Estimated by a model fitted to DFT

{"formula": "PtGe2 (110)/Pt (100) interface", "xc": "ML-predicted r2SCAN+rVV10", "ideal work of separation (W_sep) [J m-2]": 3.77}
{"formula": "film of TiAl (101) on YVO4 (110) (zircon structure)", "xc": "ML-predicted r2SCAN+rVV10", "remark": "this method failed a lab check: a work of adhesion's change between two substrates", "separation work [J m-2]": 1.74}
{"formula": "Ti3AlC (110)/InGaP2 (112) [zincblende (110)] interface", "xc": "ML-predicted r2SCAN+rVV10", "remark": "this method failed a lab check: work of separation", "ideal work of separation (W_sep) [J m-2]": 3.11}
{"formula": "film of Os (0001) on CaWO4 (112) (scheelite structure)", "xc": "ML-predicted r2SCAN+rVV10", "remark": "this method failed a lab check: a work of adhesion's change between two substrates", "separation work [J m-2]": 0.89}
{"formula": "Bi2Ir2O7 (110)/BaMoO3 (110) interface", "xc": "ML-predicted r2SCAN+rVV10", "ideal work of separation (W_sep) [J m-2]": 3.04}
{"formula": "film of CuZn (110) on Ti2N (111) (anti-rutile structure)", "xc": "ML-predicted r2SCAN+rVV10", "remark": "this method has passed no lab check, and failed one on pairs that react", "separation work [J m-2]": 2.56}
{"formula": "hexagonal Co (0001)/MnBi (10-10) interface", "xc": "ML-predicted r2SCAN+rVV10", "ideal work of separation (W_sep) [J m-2]": 2.38}
{"formula": "HfMo2 (110)/Sc2S3 (001) interface", "xc": "ML-predicted r2SCAN+rVV10", "remark": "this method failed a lab check: work of separation", "ideal work of separation (W_sep) [J m-2]": 2.12}
{"formula": "ZrSe2 (0001)/LaVO4 (010) interface", "xc": "ML-predicted r2SCAN+rVV10", "ideal work of separation (W_sep) [J m-2]": 0.26}
{"formula": "MgAl2O4 (100)/FeSe2 (101) interface", "xc": "ML-predicted r2SCAN+rVV10", "ideal work of separation (W_sep) [J m-2]": 1.45}
{"formula": "NbIr (101)/Ca3SnO (110) interface", "xc": "ML-predicted r2SCAN+rVV10", "remark": "this method failed a lab check: work of separation", "ideal work of separation (W_sep) [J m-2]": 1.53}
{"formula": "P63/mcm Y5Si3(0001) on P63/mmc Mg(0001)", "xc": "ML-predicted r2SCAN+rVV10", "ideal work of separation (W_sep) [J m-2]": 1.54}
{"formula": "Fm-3m Ni(110) on Fm-3m NaI(100)", "xc": "ML-predicted r2SCAN+rVV10", "remark": "this method failed a lab check: work of separation", "ideal work of separation (W_sep) [J m-2]": 0.78}
{"formula": "Fm-3m Pd(110) on Pm-3m CuAu3(100)", "xc": "ML-predicted r2SCAN+rVV10", "ideal work of separation (W_sep) [J m-2]": 3.41}
{"formula": "HoHg (100)/Nb (110) interface", "xc": "ML-predicted r2SCAN+rVV10", "ideal work of separation (W_sep) [J m-2]": 3.04}
{"formula": "LuRh2 (110)/Bi2Sn2O7 (110) interface", "xc": "ML-predicted r2SCAN+rVV10", "remark": "this method failed a lab check: work of separation", "ideal work of separation (W_sep) [J m-2]": 2.61}
{"formula": "tetragonal MoO2 (100)/ZrB12 (110) interface", "xc": "ML-predicted r2SCAN+rVV10", "ideal work of separation (W_sep) [J m-2]": 2.53}
{"formula": "P63/mmc TaS2(0001) on R3m Ga3PO7(11-20)", "xc": "ML-predicted r2SCAN+rVV10", "remark": "this method failed a lab check: work of separation", "ideal work of separation (W_sep) [J m-2]": 0.59}
{"formula": "TiAl (101)/Ti (0001) interface", "xc": "ML-predicted r2SCAN+rVV10", "ideal work of separation (W_sep) [J m-2]": 4.38}
{"formula": "LaMg (100)/LaTe (100) interface", "xc": "ML-predicted r2SCAN+rVV10", "ideal work of separation (W_sep) [J m-2]": 1.05}
{"formula": "CoPt (101)/IrSi (011) interface", "xc": "ML-predicted r2SCAN+rVV10", "ideal work of separation (W_sep) [J m-2]": 3.19}
{"formula": "P-3m1 HfTe2(0001) on P6/mmm ThNi2(0001)", "xc": "ML-predicted r2SCAN+rVV10", "ideal work of separation (W_sep) [J m-2]": 1.73}
{"formula": "ScSb (100)/Nb (110) interface", "xc": "ML-predicted r2SCAN+rVV10", "ideal work of separation (W_sep) [J m-2]": 2.45}
{"formula": "Pnma Ni2Si(001) on P42/mnm TaO2(100)", "xc": "ML-predicted r2SCAN+rVV10", "ideal work of separation (W_sep) [J m-2]": 1.98}